ML-PBEsol predicts that AgCo<sub>3</sub>Ir<sub>3</sub>Sc<sub>4</sub> in P6/mmm has an estimated E<sub>g</sub> of 0.00 eV. ML-r2SCAN gives Cd<sub>4</sub>O<sub>8</sub>Sr in C2/m an estimated E<sub>g</sub> of 1.30 eV. ML-r2SCAN gives Co<sub>2</sub>RhSc<sub>3</sub>Sn<sub>2</sub> in F-43m an estimated E<sub>g</sub> of 0.00 eV. ML-r2SCAN predicts that Ga<sub>6</sub>La<sub>3</sub>Sr<sub>2</sub> in Cmmm has an estimated E<sub>g</sub> of 0.00 eV. ML-r2SCAN predicts that Ag<sub>4</sub>Ca<sub>2</sub>Ga<sub>3</sub>In in P-4m2 has an estimated E<sub>g</sub> of 0.00 eV. ML-r2SCAN gives Pd<sub>6</sub>Sb in P2<sub>1</sub>/m an estimated E<sub>g</sub> of 0.00 eV. ML-r2SCAN predicts that AgBaCaPd in P4/nmm has an estimated E<sub>g</sub> of 0.00 eV. ML-r2SCAN gives Ni<sub>8</sub>Sc<sub>3</sub>Zn in R3m an estimated E<sub>g</sub> of 0.00 eV.